# Approximate values from a learned model for materials that may not exist (not first-principles results)

| crystal | theory | remark | work of separation [J/m²] |
|---|---|---|---|
| Pm-3m SrTl(100) on P63mc AlN(11-20) | ML-r2SCAN+rVV10 | this method failed a lab check | 1.19 |